# Neural-network predictions (not simulated directly)

[ML-r²SCAN] monoclinic Ni4 O24 Sn9 Sr2 (space group Cc, monoclinic), temperature: 300: isotope-pure κph at T = 300 K, averaged over directions (BTE, r2SCAN) = 4.3 W/m·K